Surrogate-model predictions

## zinc-blende GaP (F4̄3m, No. 216), scandium substituting for gallium next to lithium substituting for gallium
ML-hybrid DFT (HSE06) results
association energy (energy released on pairing) for neutral pair from neutral constituents: 0.11 eV

## 4H-SiC (P63mc), Be on Si's site next to Lu on C's site
ML-predicted hybrid DFT (HSE06) results
remark: shallow levels aren't counted
(-/2-) double acceptor level above the valence band: 2.72 eV

## zinc-blende AsGa, niobium substituting for gallium next to fluorine substituting for arsenic
surrogate hybrid DFT (HSE06) results
association energy (energy released on pairing) for neutral pair from neutral constituents: 1.13 eV

## cubic Sc2O3 (Ia-3), Cl on O's site next to N on O's site
ML-predicted hybrid DFT (HSE06) results
association energy (energy released on pairing) for neutral pair from neutral constituents: 3.43 eV